These calculated values have been blurred a little, so none is exact.

The approximate r2SCAN meta-GGA result for the segregation energy normalized by the number of defects of a Σ11(113) grain boundary in Mo with C in hole 1 and its roomy atom taken out is about -1.6 eV.
Question: For Na as an interstitial at the interface of GaAs on Ge(001) (1.55×10¹⁴ per cm²), what is the E(impurity in GaAs) − E(impurity in Ge) in approximate HSE06 hybrid DFT? Answer: 0.04 eV.
Density functional theory with approximate r2SCAN meta-GGA puts the dopant energy at the interface relative to that in bulk AlAs for Sb replacing As at the interface between AlAs and the GaAs(001) substrate (areal density 0.78 × 10¹⁴ cm⁻²) at about -0.3 eV.
For reference, the approximate r²SCAN with hybrid band edges conduction band offset (Ta₀.₆Sc₀.₄O₂.₁ relative to GaN) for amorphous Ta0.6Sc0.4O2.1 on GaN (remark: a learned potential made the glass; this method failed a lab check: barrier for electrons) is about 1.8 eV.
Approximate r²SCAN+rVV10 with HSE06 band edges | zirconium germanate (001) (I4₁/a) on SiC₂N₄ (100) (Pn3̄m) | conduction-band offset (ZrGeO₄ minus SiC₂N₄) | about -0.69 eV
Modelling S replacing N at the interface between AlN and the GaN(0001) substrate (areal density 2.85 × 10¹⁴ cm⁻²) with approximate HSE06 hybrid DFT, one finds that the dopant energy at the interface relative to that in bulk AlN is -0.57 eV.
With the approximate r²SCAN (Ansatz, relaxing) functional, the segregation energy normalized by the number of defects for Mo Σ3(111) with S_i at GB site 1 and S_Mo at the tight GB site works out to -1.5 eV.
The predicted dopant energy at the interface relative to that in bulk GaAs for O incorporated on As or P sites at the In₀.₅Ga₀.₅P/GaAs(001) heterojunction interface (areal density 0.78 × 10¹⁴ cm⁻²), using approximate r2SCAN meta-GGA, is -0.58 eV.
Turning to Be incorporated on Ga or In sites at the In₀.₂₅Ga₀.₇₅As/GaAs(001) heterojunction interface (areal density 1.56 × 10¹⁴ cm⁻²), the approximate r2SCAN meta-GGA dopant energy at the interface relative to that in bulk GaAs amounts to -0.09 eV.
In approximate HSE06 hybrid DFT, the charge-state transition level (8+/6+) under the CBM associated with the S-N pair (S_O–Nᵢ) in monoclinic HfO₂ (P2₁/c, no. 14) (remark: S_O–N_i(+8) may not be converged; S_O–N_i(+6) may not be converged; S_O–N_i can rearrange into a lower defect; a level of S_O–N_i may be missing) is about 4.91 eV.
With approximate HSE06 with spin–orbit coupling, the conduction-band offset (AlAs₀.₂₅Sb₀.₇₅ minus ZnTe) for zinc telluride/AlAsSb (Sb fraction 0.75), (110) orientation, at the in-plane lattice constant of GaSb (remark: this method failed a lab check: barrier for electrons) is about -0.08 eV.
With exchange and correlation described by approximate r²SCAN+rVV10 with HSE06 band edges, the conduction-band offset (KMnF₃ minus BaTiO₃) for potassium manganese fluoride (100) (Pm3̄m) on barium titanate (100) (Amm2) is 2.7 eV.
